orthorhombic Pt5Si3 [Pbam, #55] by ML-r²SCAN => absorption of a small sphere in water (400 to 700 nm) 13.6 μm²/μm³
Ba2ScZn8Ga4Ag7 [R-3m] by ML-r²SCAN => absorption of a small sphere in water (400 to 700 nm) 14.8 μm²/μm³
orthorhombic Lu3Ir3Hf2 [Pmmm, #47] by ML-r²SCAN => absorption of a small sphere in water (400 to 700 nm) 16.5 μm²/μm³
orthorhombic Ag6Ca5In [Cmmm, #65] by ML-r²SCAN => absorption of a small sphere in water (400 to 700 nm) 39.0 μm²/μm³
tetragonal MoHf5Se4 [P4/mmm, #123] by ML-r²SCAN => absorption of a small sphere in water (400 to 700 nm) 16.6 μm²/μm³
tetragonal Al2Ag [P4/nmm, #129] by ML-r²SCAN => absorption of a small sphere in water (400 to 700 nm) 6.18 μm²/μm³
Ca2IrLu [Fm-3m] by ML-r²SCAN => absorption of a small sphere in water (400 to 700 nm) 22.6 μm²/μm³
tetragonal BiCdCu2Se4 [I-42m, #121] by ML-r²SCAN+rVV10 => absorption of a small sphere in water (400 to 700 nm) 9.8 μm²/μm³
Y2SiSr [Cmcm] by ML-r²SCAN => absorption of a small sphere in water (400 to 700 nm) 21.0 μm²/μm³
RhCoAuSn [F-43m] by ML-r²SCAN => absorption of a small sphere in water (400 to 700 nm) 18.9 μm²/μm³
orthorhombic Mn6Ca2SiH [Cmme, #67] by ML-r²SCAN => absorption of a small sphere in water (400 to 700 nm) 18.3 μm²/μm³
monoclinic Al2Mg5 [C2/c, #15] by ML-r²SCAN => absorption of a small sphere in water (400 to 700 nm) 5.80 μm²/μm³
trigonal VZr3Lu2As6 [P-3m1, #164] by ML-r²SCAN => absorption of a small sphere in water (400 to 700 nm) 14.2 μm²/μm³
Hf2Mn3Al [P63/mmc] by ML-r²SCAN => absorption of a small sphere in water (400 to 700 nm) 14.3 μm²/μm³
hexagonal IrZrAs [P-62m, #189] by ML-r²SCAN => absorption of a small sphere in water (400 to 700 nm) 9.9 μm²/μm³
hexagonal RhIr6Ga7Mg3Ba [P6_3/mmc, #194] by ML-r²SCAN+rVV10 => absorption of a small sphere in water (400 to 700 nm) 17.9 μm²/μm³